compound & symmetry & system & method & defect formation energy [eV] \\
\hline
rhombohedral Cu6TiO12 & No. 148 & neutral titanium vacancy defect (VTi), Ti-rich & ML-DFT-r2SCAN & 11.77 \\
cubic SiPt3 & No. 221 & neutral silicon vacancy defect (VSi), Si-rich & ML-DFT-r2SCAN & 0.43 \\
triclinic Sc13Hf15N29 & No. 1 & neutral nitrogen vacancy defect (VN), N-rich & ML-DFT-r2SCAN & 4.00 \\
triclinic Y5Fe2O12 & No. 2 & neutral oxygen vacancy defect (VO), O-rich & ML-DFT-r2SCAN & 1.27 \\
cubic CrAu7 & No. 225 & neutral chromium vacancy defect (VCr), Cr-rich & ML-DFT-r2SCAN & 0.60 \\
La2Bi2Ir4O13 & Fd-3m & neutral O vacancy, O-rich & ML-DFT-r2SCAN & 2.78 \\
Pt5SbSe3 & P21 & neutral Pt vacancy, Pt-rich & ML-r2SCAN+rVV10 & 0.73 \\
orthorhombic RhCu5Al6 & No. 65 & neutral copper vacancy defect (VCu), Cu-rich & ML-DFT-r2SCAN & 0.10 \\
monoclinic Tl2YAcSe4 & No. 10 & neutral selenium vacancy defect (VSe), Se-rich & ML-r2SCAN+rVV10 & 4.22 \\
rhombohedral Ni3CoMnGeO8 & No. 160 & neutral oxygen vacancy defect (VO), O-rich & ML-r2SCAN+U & 3.53 \\
tetragonal W4Cr3 & No. 139 & neutral chromium vacancy defect (VCr), Cr-rich & ML-DFT-r2SCAN & 2.49 \\
Cs2SnP2Se6 & P21/c & neutral Sn vacancy, Sn-rich & ML-DFT-r2SCAN & 1.89 \\